Within ML-DFT (r2SCAN), amorphous Zn49Sn18In17Ga16 oxide (remark: a learned potential made the glass) is found to have a zero-frequency dielectric constant of 14.
glassy Al-Si-K-O (cation ratio Al:Si:K = 53:33:14) was studied in ML-DFT (r2SCAN) (remark: a learned potential made the glass), where its zero-frequency dielectric constant equals 6.2.
glassy As-Si-Se-Ge (32 at.% Si, 25 at.% Se and 5 at.% Ge, balance As) was studied in ML-DFT (r2SCAN) (remark: a learned potential made the glass), where its zero-frequency dielectric constant equals 11.
Within ML-DFT (r2SCAN), amorphous Te38Ta34Ga19Al9 oxide (remark: a learned potential made the glass) is found to have a zero-frequency dielectric constant of 16.
glassy Sr$_{21.8}$Si$_{13.3}$Ca$_{12.3}$O$_{36.3}$N$_{16.3}$ was studied in ML-DFT (r2SCAN) (remark: a learned potential made the glass), where its zero-frequency dielectric constant equals 14.
Within ML-DFT (r2SCAN), amorphous La44Ti41Y15 oxide (remark: a learned potential made the glass) is found to have a zero-frequency dielectric constant of 23.
Within ML-DFT (r2SCAN), glassy Sn-Zn-Ba-O (cation ratio Sn:Zn:Ba = 59:21:20) (remark: a learned potential made the glass) is found to have a zero-frequency dielectric constant of 14.
amorphous Ge16Si14Te65Se5 was studied in ML-DFT (r2SCAN) (remark: a learned potential made the glass), where its zero-frequency dielectric constant equals 18.
Within ML-DFT (r2SCAN), glassy Te-Ge-Si-Se (28 at.% Ge, 13 at.% Si and 11 at.% Se, balance Te) (remark: a learned potential made the glass) is found to have a zero-frequency dielectric constant of 17.
glassy La$_{21.6}$P$_{11.6}$Ca$_{5.4}$O$_{51}$N$_{10.4}$ was studied in ML-DFT (r2SCAN) (remark: a learned potential made the glass), where its zero-frequency dielectric constant equals 18.
glassy Si-Al-Y-O (cation ratio Si:Al:Y = 48:48:4) was studied in ML-DFT (r2SCAN) (remark: a learned potential made the glass), where its zero-frequency dielectric constant equals 6.1.
Within ML-DFT (r2SCAN), glassy Si-Ca-P-B-O (cation ratio Si:Ca:P:B = 56:22:12:10) (remark: a learned potential made the glass) is found to have a zero-frequency dielectric constant of 5.7.
glassy Hf-Si-Sc-Al-O (cation ratio Hf:Si:Sc:Al = 72:15:9:4) was studied in ML-DFT (r2SCAN) (remark: a learned potential made the glass), where its zero-frequency dielectric constant equals 16.
amorphous Fe59P32Pb9 oxide was studied in ML-DFT (r2SCAN) (remark: a learned potential made the glass), where its zero-frequency dielectric constant equals 11.
glassy Al-Sr-Hf-O (cation ratio Al:Sr:Hf = 44:44:12) was studied in ML-DFT (r2SCAN) (remark: a learned potential made the glass), where its zero-frequency dielectric constant equals 11.
Within ML-DFT (r2SCAN), glassy Si-K-O (cation ratio Si:K = 77:23) (remark: a learned potential made the glass) is found to have a zero-frequency dielectric constant of 5.2.
Within ML-DFT (r2SCAN), amorphous Si59Al29B12 oxide (remark: a learned potential made the glass) is found to have a zero-frequency dielectric constant of 4.5.
glassy Al-Ti-Pb-Ta-O (cation ratio Al:Ti:Pb:Ta = 33:30:28:9) was studied in ML-DFT (r2SCAN) (remark: a learned potential made the glass), where its zero-frequency dielectric constant equals 18.
Within ML-DFT (r2SCAN), amorphous Ta76B15Nb9 oxide (remark: a learned potential made the glass) is found to have a zero-frequency dielectric constant of 17.
glassy In-Si-Sn-O (cation ratio In:Si:Sn = 69:21:10) was studied in ML-DFT (r2SCAN) (remark: a learned potential made the glass), where its zero-frequency dielectric constant equals 13.
amorphous Sn86Si14 oxide was studied in ML-DFT (r2SCAN) (remark: a learned potential made the glass), where its zero-frequency dielectric constant equals 13.
Within ML-DFT (r2SCAN), glassy Mg-Zr-O (cation ratio Mg:Zr = 52:48) (remark: a learned potential made the glass) is found to have a zero-frequency dielectric constant of 18.
Within ML-DFT (r2SCAN), amorphous Ni89Co11 oxide (remark: a learned potential made the glass) is found to have a zero-frequency dielectric constant of 12.
amorphous Sn67Bi33 oxide was studied in ML-DFT (r2SCAN) (remark: a learned potential made the glass), where its zero-frequency dielectric constant equals 18.
amorphous Hf61P28Si7Ba4 oxide was studied in ML-DFT (r2SCAN) (remark: a learned potential made the glass), where its zero-frequency dielectric constant equals 11.
Within ML-DFT (r2SCAN), glassy Hf-B-Ta-Ti-O (cation ratio Hf:B:Ta:Ti = 44:26:25:5) (remark: a learned potential made the glass) is found to have a zero-frequency dielectric constant of 15.
Within ML-DFT (r2SCAN), glassy Sn-In-Ge-O (cation ratio Sn:In:Ge = 51:38:11) (remark: a learned potential made the glass) is found to have a zero-frequency dielectric constant of 15.
Within ML-DFT (r2SCAN), amorphous Y44Zr43O13 at 2.878 g/cm³ (remark: a learned potential made the glass) is found to have a zero-frequency dielectric constant of 17.
glassy Si-B-Zr-O (cation ratio Si:B:Zr = 69:18:13) was studied in ML-DFT (r2SCAN) (remark: a learned potential made the glass), where its zero-frequency dielectric constant equals 4.8.
glassy Zr-Sc-O (cation ratio Zr:Sc = 89:11) was studied in ML-DFT (r2SCAN) (remark: a learned potential made the glass), where its zero-frequency dielectric constant equals 24.
Within ML-DFT (r2SCAN), glassy Hf$_{25.9}$B$_{13.3}$O$_{38.9}$N$_{21.9}$ (remark: a learned potential made the glass) is found to have a zero-frequency dielectric constant of 17.
amorphous Si50Al39Zr11 oxide was studied in ML-DFT (r2SCAN) (remark: a learned potential made the glass), where its zero-frequency dielectric constant equals 6.4.